Learned estimates of DFT results for known or invented materials

According to ML-r2SCAN+rVV10, a (11-20) slab of Ti₃Os₅Sb₂ (space group R-3m) has a surface energy of 2.41 J/m².